ML estimates for materials that may not exist (not calculations)

Within ML-r2SCAN+U+rVV10 shifted to the HSE06 gap, MnRb6Cl8 in Fm-3m is found to have a direct absorption onset at α = 1 μm⁻¹ of 6.01 eV. Pd24Ga2AlY9 in Pm-3 was studied in ML-r²SCAN, where its spectral reflectance R(λ) at 650 nm equals 52.6 %. Zr2Mg3N2 in I4/mmm was studied in ML-r²SCAN, where its volume-specific absorption cross-section σ_abs/V of a small sphere in H₂O (700–1350 nm) equals 5.14 μm²/μm³. PaCaRb2S4 in P2/m was studied in ML-r2SCAN+rVV10, where its net magnetic moment μ equals 0.022 Bohr magnetons per atom.